Within ML-HSE06 + SOC, the Ga0.5Al0.5P/Si heterojunction on Ge(001) (remark: this method failed a lab check) is found to have a valence band discontinuity ΔE_v (positive if higher in Al0.5Ga0.5P) of -0.43 eV.

the In0.75Al0.25As0.4375P0.5625/Al0.75In0.25As heterojunction on InP(001) was studied in ML-HSE06 + SOC (remark: this method failed a lab check), where its valence band discontinuity ΔE_v (positive if higher in In0.75Al0.25As0.4375P0.5625) equals -0.04 eV.